Machine-learning estimates, not calculations

1. orthorhombic Zr3AlN(001)/orthorhombic LaYO3(100) interface: ML-predicted r²SCAN+rVV10 (remark: this method failed a lab check: work of separation) ideal work of separation (W_sep) 1.92 J m-2
2. rhombohedral LaCuO3(11-20)/cubic LaSb(100) interface: ML-predicted r²SCAN+rVV10 ideal work of separation (W_sep) 2.2 J m-2